Surrogate-model predictions

When the orthorhombic Ir$_{2}$Si (100)/bct In (101) interface is calculated with estimated r2SCAN+rVV10, the separation work is 3.35 J/m².
When the tetragonal TiAlN$_{2}$ (001) [rock salt (100)]/monoclinic Ba$_{2}$TiO$_{4}$ (001) interface is calculated with estimated r2SCAN+rVV10 (remark: this method failed a lab check: work of separation), the separation work is 1.28 J/m².
When Al (001) bonded to YAlO$_{3}$ (010) is calculated with estimated r2SCAN+rVV10 (remark: this method failed a lab check: a work of adhesion's change between two substrates), the ideal work of separation (W$_{sep}$) is 2.3 J/m².
We ran estimated r2SCAN+rVV10 on Cr (110) bonded to CdF$_{2}$ (110) (remark: this method failed a lab check: a work of adhesion's change between two substrates) and found that its ideal work of separation (W$_{sep}$) is 2.32 J/m².
When Fm-3m ThP(100) on P6/mmm BaAg5(0001) is calculated with estimated r2SCAN+rVV10, the separation work is 1.49 J/m².
When the orthorhombic Pd$_{3}$B (110)/monoclinic MgWO$_{4}$ (010) interface is calculated with estimated r2SCAN+rVV10 (remark: this method failed a lab check: work of separation), the separation work is 0.98 J/m².
We ran estimated r2SCAN+rVV10 on the orthorhombic PtSi (011)/cubic ZnSe (110) interface (remark: this method failed a lab check: work of separation) and found that its separation work is 0.95 J/m².
When the tetragonal Sr$_{2}$TiO$_{4}$ (001)/cubic GaN (100) interface is calculated with estimated r2SCAN+rVV10, the separation work is 1.63 J/m².
We ran estimated r2SCAN+rVV10 on Cmcm CaAg(111) on Pm-3m LaPb3(110) and found that its separation work is 1.33 J/m².
When the monoclinic BiVO$_{4}$ (010)/sillenite-type Bi$_{12}$GeO$_{20}$ (100) interface is calculated with estimated r2SCAN+rVV10, the separation work is 0.79 J/m².
When the cubic YPd$_{3}$ (110)/tetragonal MnF$_{2}$ (100) interface is calculated with estimated r2SCAN+rVV10 (remark: this method failed a lab check: work of separation), the separation work is 1.61 J/m².
We ran estimated r2SCAN+rVV10 on the hexagonal Co (0001)/trigonal SrGeTeO$_{6}$ (11$\bar{2}$2) interface (remark: this method failed a lab check: work of separation) and found that its separation work is 1.83 J/m².
When the cubic TmMg (110)/trigonal TiS$_{2}$ (0001) interface is calculated with estimated r2SCAN+rVV10 (remark: this method failed a lab check: work of separation), the separation work is 2.58 J/m².
We ran estimated r2SCAN+rVV10 on P-6m2 MoP(0001) on P42/nmc HfO2(101) (remark: this method failed a lab check: work of separation) and found that its separation work is 1.94 J/m².
We ran estimated r2SCAN+rVV10 on the cubic PbTiO$_{3}$ (110)/tetragonal Sm$_{2}$O$_{2}$Te (103) interface and found that its separation work is 1.38 J/m².
We ran estimated r2SCAN+rVV10 on the CaCu5-type ThIr$_{5}$ (0001)/cubic SnTe (100) interface (remark: this method failed a lab check: work of separation) and found that its separation work is 2.82 J/m².